Surrogate-model predictions for known or invented materials

When YSn₃ in contact with diamond(110) is calculated with ML-r2SCAN with HSE06 band edges (remark: this method failed a lab check), the E_c − E_F at the interface is 4.15 eV.
We ran ML-r2SCAN with HSE06 band edges on ZrIr₂ in contact with InAs(110) (remark: this method failed a lab check) and found that its E_c − E_F at the interface is -0.51 eV.
We ran ML-r2SCAN with HSE06 band edges on TaPt₂ in contact with N-terminated diamond(110) (remark: this method failed a lab check) and found that its E_c − E_F at the interface is 2.55 eV.
We ran ML-r2SCAN with HSE06 band edges on YB12 on GaN(000-1) (remark: this method failed a lab check) and found that its E_c − E_F at the interface is -0.08 eV.
We ran ML-r2SCAN with HSE06 band edges on NbB in contact with N-terminated diamond(100) (remark: this method failed a lab check) and found that its E_c − E_F at the interface is 3.51 eV.
We ran ML-r2SCAN with HSE06 band edges on MgIn in contact with Ge(110) (remark: this method failed a lab check) and found that its E_c − E_F at the interface is 0.63 eV.
When ZrSi in contact with AlGaN₂(000-1) is calculated with ML-r2SCAN with HSE06 band edges (remark: this method failed a lab check), the E_c − E_F at the interface is 1.39 eV.
We ran ML-r2SCAN with HSE06 band edges on ErAu in contact with CdTe(001) (remark: this method failed a lab check; 4f levels left out) and found that its E_c − E_F at the interface is 0.10 eV.
When Sc₃CoC₄ in contact with Si(100), with Sb segregation is calculated with ML-r2SCAN with HSE06 band edges (remark: this method failed a lab check), the E_c − E_F at the interface is 0.22 eV.
We ran ML-r2SCAN with HSE06 band edges on RuGa on 4H-SiC(000-1) (remark: this method failed a lab check) and found that its E_c − E_F at the interface is 1.77 eV.
We ran ML-r2SCAN with HSE06 band edges on Pt₂Ga₃ in contact with Si(100), with Te segregation (remark: this method failed a lab check) and found that its E_c − E_F at the interface is 0.49 eV.
When WNi₄ in contact with Si(111), with Zn segregation is calculated with ML-r2SCAN with HSE06 band edges (remark: this method failed a lab check), the E_c − E_F at the interface is 0.62 eV.
When FePt in contact with Si(100), with Mo segregation is calculated with ML-r2SCAN with HSE06 band edges (remark: this method failed a lab check), the E_c − E_F at the interface is 0.65 eV.
We ran ML-r2SCAN with HSE06 band edges on MoIr3 on Ge(001) (remark: this method failed a lab check) and found that its E_c − E_F at the interface is 0.58 eV.
When ScRe₂ in contact with AlGaN₂(0001) is calculated with ML-r2SCAN with HSE06 band edges (remark: this method failed a lab check), the E_c − E_F at the interface is 0.96 eV.
We ran ML-r2SCAN with HSE06 band edges on LaCu₂ in contact with AlGaN₂(0001) (remark: this method failed a lab check) and found that its E_c − E_F at the interface is 1.07 eV.
We ran ML-r2SCAN with HSE06 band edges on ScAs on ZnO(10-10) (remark: this method failed a lab check) and found that its E_c − E_F at the interface is -0.16 eV.
When YNi in contact with O-terminated diamond(111) is calculated with ML-r2SCAN with HSE06 band edges (remark: this method failed a lab check), the E_c − E_F at the interface is 4.22 eV.
We ran ML-r2SCAN with HSE06 band edges on CaSi in contact with H-terminated diamond(110) (remark: this method failed a lab check) and found that its E_c − E_F at the interface is 3.73 eV.
When YGa in contact with ZnO(10-10) is calculated with ML-r2SCAN with HSE06 band edges (remark: this method failed a lab check), the E_c − E_F at the interface is -0.34 eV.
When ZrPd3 on Ge(001) is calculated with ML-r2SCAN with HSE06 band edges (remark: this method failed a lab check), the E_c − E_F at the interface is 0.56 eV.
We ran ML-r2SCAN with HSE06 band edges on WSi₂ in contact with O-terminated diamond(110) (remark: this method failed a lab check) and found that its E_c − E_F at the interface is 3.25 eV.
When MoIr₃ in contact with AlGaN₂(000-1) is calculated with ML-r2SCAN with HSE06 band edges (remark: this method failed a lab check), the E_c − E_F at the interface is 2.08 eV.
We ran ML-r2SCAN with HSE06 band edges on ScPt₃ in contact with CdZnTe₂(110) (remark: this method failed a lab check) and found that its E_c − E_F at the interface is 0.56 eV.
When NbPt₂ in contact with ZnS(001) is calculated with ML-r2SCAN with HSE06 band edges (remark: this method failed a lab check), the E_c − E_F at the interface is 1.30 eV.
When LaH2 on BP(001) is calculated with ML-r2SCAN with HSE06 band edges (remark: this method failed a lab check), the E_c − E_F at the interface is 0.85 eV.
When NbNi₃ in contact with β-Ga₂O₃(001) is calculated with ML-r2SCAN with HSE06 band edges (remark: this method failed a lab check), the E_c − E_F at the interface is 0.36 eV.
We ran ML-r2SCAN with HSE06 band edges on LaOs₂ in contact with Ge(111) (remark: this method failed a lab check) and found that its E_c − E_F at the interface is 0.49 eV.
We ran ML-r2SCAN with HSE06 band edges on VSi₂ in contact with c-BN(110) (remark: this method failed a lab check) and found that its E_c − E_F at the interface is 2.96 eV.
We ran ML-r2SCAN with HSE06 band edges on Sc₃Si₅ in contact with F-terminated diamond(111) (remark: this method failed a lab check) and found that its E_c − E_F at the interface is 0.79 eV.
We ran ML-r2SCAN with HSE06 band edges on TiPt₃ in contact with Ge(100) (remark: this method failed a lab check) and found that its E_c − E_F at the interface is 0.59 eV.
When ErH₂ in contact with ZnO(0001) is calculated with ML-r2SCAN with HSE06 band edges (remark: this method failed a lab check; 4f levels left out), the E_c − E_F at the interface is -0.38 eV.